Machine-learning estimates, not calculations

Formula  Theory  Remark  W_sep [J/m^2]
orthorhombic Ti3B4 (001)/trigonal Ni2In3 (10-10) junction  ML-r2SCAN+rVV10  -  3.46
C15 PrMg2 (110)/hexagonal AgCoO2 (10-10) junction  ML-r2SCAN+rVV10  this method failed a lab check: work of separation  2.88
P-31c Ti3O(0001) on P63/mmc K3Sb(0001)  ML-r2SCAN+rVV10  this method failed a lab check: work of separation  0.59
hexagonal Dy (0001)/hcp Os (0001) junction  ML-r2SCAN+rVV10  -  4.23
cubic BAs (110)/orthorhombic Ca3SiO (100) junction  ML-r2SCAN+rVV10  -  1.09
Os (0001)–Ta-terminated Ta2N (10−11) interface  ML-r2SCAN+rVV10  this method has passed no lab check, and failed one on pairs that react  5.55
Ta(110) on CaO(110) (rock salt structure)  ML-r2SCAN+rVV10  this method failed a lab check: a work of adhesion's change between two substrates  1.94
bcc Ta (100)/fluorite-type PrH2 (110) junction  ML-r2SCAN+rVV10  -  2.31
P4/nmm BaHCl(001) on P42/mmc PtS(001)  ML-r2SCAN+rVV10  -  0.27
orthorhombic SrH2 (001)/cubic CaO (100) junction  ML-r2SCAN+rVV10  -  0.7
cubic ZrC (100)/tetragonal Ba2CaWO6 (112) junction  ML-r2SCAN+rVV10  this method failed a lab check: work of separation  1.38
cubic ZrRu (110)/β-Ta2N (0001) junction  ML-r2SCAN+rVV10  -  4.68
orthorhombic Sb2Se3 (100)/tetragonal AlInAs2 (001) [zincblende (100)] junction  ML-r2SCAN+rVV10  -  0.29
P63/mmc C(0001) on P42/mnm CrO2(100)  ML-r2SCAN+rVV10  -  0.5
A-type Nd2O3 (0001)/orthorhombic YF3 (101) junction  ML-r2SCAN+rVV10  -  1.11
R-3m RbTmS2(0001) on R-3m Ba2NF(01-12)  ML-r2SCAN+rVV10  -  1.34